- glassy Sr0.6La0.4O1.2: ML-r2SCAN+rVV10 (remark: a learned potential made the glass) E 57 GPa
- glassy Nb0.17C0.64N0.12O0.07 (density 2.915 g/cm³): ML-r2SCAN+rVV10 (remark: a learned potential made the glass) E 394 GPa
- glassy W0.27Te0.59Se0.14: ML-r2SCAN+rVV10 (remark: a learned potential made the glass) E 30.2 GPa
- glassy Lu–Sb–Te (20 at.% Lu, 30 at.% Sb and 50 at.% Te): ML-r2SCAN+rVV10 (remark: a learned potential made the glass) E 28.9 GPa
- amorphous Si62Ca17Zr15Co6 oxide: ML-r2SCAN+rVV10 (remark: a learned potential made the glass) E 72 GPa
- glassy AlSiOxNy (Al:Si = 90:10, O:N = 52:48): ML-r2SCAN+rVV10 (remark: a learned potential made the glass) E 199 GPa
- amorphous B76Bi24 oxide: ML-r2SCAN+rVV10 (remark: a learned potential made the glass) E 44.0 GPa
- glassy Hf0.8Al0.14Ba0.06O1.87: ML-r2SCAN+rVV10 (remark: a learned potential made the glass) E 138 GPa
- glassy B0.08C0.92 (density 3.274 g/cm³): ML-r2SCAN+rVV10 (remark: a learned potential made the glass) E 723 GPa
- amorphous Si76Al24 oxynitride with 45% N: ML-r2SCAN+rVV10 (remark: a learned potential made the glass) E 162 GPa
- melt-quenched amorphous Ti0.78Ba0.22 (density 2.933 g/cm³): ML-r2SCAN+rVV10 (remark: a learned potential made the glass) E 69 GPa
- melt-quenched amorphous Ni0.66Al0.22Zr0.12: ML-r²SCAN (remark: a learned potential made the glass; the modulus is about 15% above a fully relaxed glass's) E 122 GPa
- amorphous Ca77B12Li7Si4 oxide: ML-r2SCAN+rVV10 (remark: a learned potential made the glass) E 69 GPa
- amorphous Mo77Bi23 oxide: ML-r2SCAN+rVV10 (remark: a learned potential made the glass) E 41.2 GPa
- amorphous B71Si24H5 at 1.985 g/cm³: ML-r2SCAN+rVV10 (remark: a learned potential made the glass) E 148 GPa
- amorphous Fe58Co13Al12Zr17: ML-r²SCAN (remark: a learned potential made the glass; the modulus is about 15% above a fully relaxed glass's) E 124 GPa
- melt-quenched amorphous Co0.55W0.27Zn0.18: ML-r²SCAN (remark: a learned potential made the glass; the modulus is about 15% above a fully relaxed glass's) E 165 GPa
- amorphous Sb31Ge20Se49: ML-r2SCAN+rVV10 (remark: a learned potential made the glass) E 23.5 GPa
- glassy Te0.53Bi0.25W0.18Al0.04O2.035: ML-r2SCAN+rVV10 (remark: a learned potential made the glass) E 44.2 GPa
- glassy SiAlBOxNy (Si:Al:B = 66:22:12, O:N = 61:39): ML-r2SCAN+rVV10 (remark: a learned potential made the glass) E 136 GPa
- glassy SiBOxNy (Si:B = 66:34, O:N = 88:12): ML-r2SCAN+rVV10 (remark: a learned potential made the glass) E 61 GPa
- glassy SiZrAlOxNy (Si:Zr:Al = 83:12:5, O:N = 50:50): ML-r2SCAN+rVV10 (remark: a learned potential made the glass) E 156 GPa
- glassy YAlOxNy (Y:Al = 85:15, O:N = 59:41): ML-r2SCAN+rVV10 (remark: a learned potential made the glass) E 111 GPa
- glassy Mo–H (60 at.% Mo and 40 at.% H, density 2.240 g/cm³): ML-r2SCAN+rVV10 (remark: a learned potential made the glass) E 206 GPa